Rough figures, taken from calculations and perturbed at random

* alpha-Al2O3 (space group R-3c), Y substituting for Al immediately neighbouring the Cl_O substitutional defect: approximate HSE06 +2/+1 level, VBM-referenced 0.28 eV
* Hf0.5Zr0.5O2 in hafnia's polar orthorhombic form, with Hf and Zr in alternate (001) planes, La at a site normally held by Zr next to Mg at a site normally held by Hf: approximate HSE06 (remark: the host may rearrange around La_Zr–Mg_Hf(+1); the host may rearrange around La_Zr–Mg_Hf(0)) ε(+1/0) above the valence band maximum 0.67 eV